These calculated values have been blurred a little, so none is exact

approximate HSE06 gives Al on Zr's site next to Ge on Zr's site in monoclinic ZrO2 (remark: the host may rearrange around Al_Zr–Ge_Zr(+2); the host may rearrange around Al_Zr(+1)) a binding energy (positive if they attract) (Al_Zr(+1) + Ge_Zr(+1) → Al_Zr–Ge_Zr(+2)) of 0.27 eV.

approximate HSE06 gives a Ga_Si substitution paired with a Li_i interstitial in diamond cubic Si a complex binding energy, Ga_Si(-1) + Li_i(+1) → Ga_Si–Li_i(0) of 0.47 eV.

approximate HSE06 predicts that B occupying one Ga site immediately neighbouring the N_i defect in wurtzite GaN has a stabilization energy of the pair in B_Ga(0) + N_i(0) → B_Ga–N_i(0) of 1.91 eV.

approximate HSE06 gives N at an O site paired with a P_Si substitution in zircon-type HfSiO4 (remark: N_O–P_Si(+6) may not be converged; the host may rearrange around N_O–P_Si(+6); N_O(+5) may not be converged; the host may rearrange around N_O(+5)) a binding energy (positive if they attract) (Fermi level at the valence band's top) of -1.5 eV.